Surrogate-model predictions

Task: estimate the ML-estimated HSE06 result for In on Hf's site next to a vacancy of Hf in monoclinic HfO2 (P21/c) (remark: shallow levels aren't counted).
Answer: position of the -3/-5 level above the VBM 2.44 eV

Q: What does estimated HSE06 give for the first-neighbour pair formed by a single Si atom replacing C and Pd at a site normally held by Si in 4H-SiC (remark: shallow levels aren't counted)?
A: The transition level for 0/-1 relative to the VBM is 1.68 eV.